Surrogate-model predictions

{"compound": "ScAl₃C₃(0001) [P6₃/mmc]/MgF₂(110) [P4₂/mnm] interface", "method": "ML-predicted r2SCAN+rVV10", "work of separation [J/m²]": 1.1}
{"compound": "Mo(110)/diamond-structured C(110)", "method": "ML-predicted r2SCAN+rVV10", "remark": "this method failed its lab check", "work of separation [J/m²]": 5.6}